Machine-learning estimates, not calculations

ML-r2SCAN+rVV10 run on I4/mcm AgAuF4(112) on Pnma YCuS2(001) finished: work of separation = 0.8 J/m²
ML-r2SCAN+rVV10 run on P6₃/mmc Cr₂AlC(0001) covered by Pm-3m Ti₃AlN(111) finished: work of separation = 5.6 J/m²
ML-r2SCAN+rVV10 run on Cmce CoGe₂(110) covered by I4/mmm Pt₂Si(101) finished: work of separation = 2.7 J/m²
ML-r2SCAN+rVV10 run on Zn(0001)/LaOCl(001) (matlockite structure) stack (remark: this method failed a lab check: a work of adhesion's change between two substrates) finished: work of separation = 0.3 J/m²
ML-r2SCAN+rVV10 run on Fm-3m Li3Sb(100) on I41/a CaWO4(001) finished: work of separation = 0.9 J/m²
ML-r2SCAN+rVV10 run on P42/mnm MoO2(001) on I4/m Ta4N5(001) finished: work of separation = 2.7 J/m²
ML-r2SCAN+rVV10 run on Immm V3B4(110) on P4/mmm NbRu(101) finished: work of separation = 4.7 J/m²
ML-r2SCAN+rVV10 run on Im-3m K(110) covered by Pnnm CuSe₂(101) finished: work of separation = 1.4 J/m²
ML-r2SCAN+rVV10 run on P-6m2 WN(10-10) covered by Im-3m Fe(111) finished: work of separation = 2.9 J/m²
ML-r2SCAN+rVV10 run on P-6m2 WC(10-10) on C2/m CuNbO3(110) (remark: this method failed a lab check: work of separation) finished: work of separation = 1.6 J/m²
ML-r2SCAN+rVV10 run on Fm-3m CaO(100) covered by Pa-3 MgTe₂(100) finished: work of separation = 0.4 J/m²
ML-r2SCAN+rVV10 run on P6₃mc ZnO(11-20) covered by P-3m1 Er₂O₂Se(01-11) finished: work of separation = 1.2 J/m²
ML-r2SCAN+rVV10 run on Pnma ZrPtGe(001) on Pnma NiSi(011) finished: work of separation = 2.8 J/m²
ML-r2SCAN+rVV10 run on P4/mmm NbIr(110) covered by R-3m Ti₈C₅(01-12) finished: work of separation = 4.2 J/m²
ML-r2SCAN+rVV10 run on R-3m GeSb₂Te₄(0001) covered by I4/mmm Gd₂BiO₂(101) (remark: this method failed a lab check: work of separation) finished: work of separation = 0.6 J/m²
ML-r2SCAN+rVV10 run on P6/mmm AlB₂(0001) covered by I4₁md NbP(103) finished: work of separation = 2.6 J/m²
ML-r2SCAN+rVV10 run on P6₃22 Ni₃N(0001) covered by Fd-3m Pd₁₃Te₃(111) finished: work of separation = 3.4 J/m²
ML-r2SCAN+rVV10 run on Pmmn Ag₃Sn(100) covered by Im-3m V(100) finished: work of separation = 2.9 J/m²
ML-r2SCAN+rVV10 run on P4₂/mnm CrO₂(100) covered by Pm-3m ThRh₃(100) finished: work of separation = 2.5 J/m²
ML-r2SCAN+rVV10 run on Fd-3m YRh2(110) on F-43m BN(100) (remark: this method failed a lab check: work of separation) finished: work of separation = 3.5 J/m²
ML-r2SCAN+rVV10 run on R-3m PdCoO₂(0001) covered by P6₃/mmc Hf₂S(0001) finished: work of separation = 6.2 J/m²
ML-r2SCAN+rVV10 run on Pm-3m HoTl(110) covered by Fd-3m SrPd₂(110) finished: work of separation = 2.7 J/m²
ML-r2SCAN+rVV10 run on P-3m1 CaMg₂Sb₂(0001) covered by P-31m Ta₂N(0001) (remark: this method failed a lab check: work of separation) finished: work of separation = 2 J/m²
ML-r2SCAN+rVV10 run on Zr(0001)/Nb-terminated NbB₂(0001) (aluminium diboride structure) stack (remark: this method has passed no lab check, and failed one on pairs that react) finished: work of separation = 4.6 J/m²